Machine-learning estimates for known or invented materials

[ML-r2SCAN+rVV10] MgNi4S5 (P63/mmc), (10-11) surface: surface energy = 1.05 J/m²
[ML-DFT-r2SCAN] tetragonal Sc₄Co₃Ga (P4/mmm, #123), (102)-oriented surface: surface energy = 1.81 J/m²
[ML-r2SCAN+rVV10] Ca2CeO4 (Pbam), (110) surface: surface energy = 1.21 J/m²
[ML-r2SCAN+rVV10] trigonal Ba₂H₃I (P-3m1, #164), (10-12)-oriented surface: surface energy = 0.45 J/m²
[ML-r2SCAN+rVV10] tetragonal LiBaAgSiS₄ (I-4, #82), (102)-oriented surface: surface energy = 0.63 J/m²
[ML-DFT-r2SCAN] orthorhombic W₂Fe₇Ga₃ (Immm, #71), (013)-oriented surface: surface energy = 2.18 J/m²
[ML-DFT-r2SCAN] rhombohedral Fe₃ScSi (R3m, #160), (10-17)-oriented surface: surface energy = 2.05 J/m²
[ML-DFT-r2SCAN] monoclinic Cs₅Mg₄Cd₆Ag₅Se₂₀ (P2₁/c, #14), (021)-oriented surface: surface energy = 0.30 J/m²
[ML-DFT-r2SCAN] BaBrF3 (P-6m2), (11-22) surface: surface energy = 0.30 J/m²
[ML-DFT-PBEsol] Cu2TiO5 (P-1), (010) surface: surface energy = 0.63 J/m²
[ML-DFT-r2SCAN] trigonal NiCoGe (P-3m1, #164), (0001)-oriented surface: surface energy = 1.27 J/m²
[ML-DFT-r2SCAN] monoclinic NpTaO₆ (C2/m, #12), (010)-oriented surface: surface energy = 0.55 J/m²
[ML-DFT-r2SCAN] tetragonal InFe₃₀Ni₃₂Sn (P4mm, #99), (001)-oriented surface: surface energy = 1.76 J/m²
[ML-DFT-r2SCAN] triclinic HoZr₁₀Cu₂Bi₇ (P1, #1), (1-10)-oriented surface: surface energy = 1.12 J/m²
[ML-DFT-r2SCAN] monoclinic SrHf₄Nb₆Cd₄C₈ (P2/m, #10), (10-1)-oriented surface: surface energy = 1.45 J/m²
[ML-DFT-r2SCAN] HfSc13Bi3S9 (R3m), (11-20) surface: surface energy = 0.92 J/m²
[ML-DFT-r2SCAN] Ca2CoRh2 (Immm), (112) surface: surface energy = 1.15 J/m²
[ML-DFT-r2SCAN] tetragonal Hg₃BeS₄ (I-42m, #121), (102)-oriented surface: surface energy = 0.30 J/m²
[ML-DFT-r2SCAN] monoclinic SrTeO₄ (strontium tellurate) (P2₁/c, #14), (100)-oriented surface: surface energy = 0.63 J/m²
[ML-RPBE] monoclinic La₃CuGa₃ (C2/m, #12), (101)-oriented surface: surface energy = 0.68 J/m²
[ML-DFT-r2SCAN] monoclinic Mg₂HgBa₂Se₅ (C2, #5), (221)-oriented surface: surface energy = 0.43 J/m²
[ML-DFT-r2SCAN] tetragonal PdCu₆Si₂ (P4/mmm, #123), (102)-oriented surface: surface energy = 1.35 J/m²
[ML-DFT-r2SCAN] orthorhombic ZrPtGa (Pnma, #62), (101)-oriented surface: surface energy = 1.67 J/m²
[ML-DFT-r2SCAN] Ba4La4Te6IrAu (I-43m), (211) surface: surface energy = 0.56 J/m²